Machine-learning estimates for materials that may not exist

sodium hexafluorotantalate (100) surface (Fm-3m) by ML-DFT (r2SCAN) → ionisation energy 10.24 eV
Nb2Ni3SnPt2 (P63/mmc) by ML-DFT (r2SCAN) → electron-phonon resistivity at 300 K 73 μΩ·cm
a-CaSiZrOx (Ca:Si:Zr = 49:29:22) by ML-r²SCAN+rVV10 (remark: a learned potential made the glass) → formation energy E_f -3.34 eV/atom
B4Si4SrZn (Cc), 300 K by ML-DFT (r2SCAN) → κ_L (isotopically pure) 12.7 W/(m K)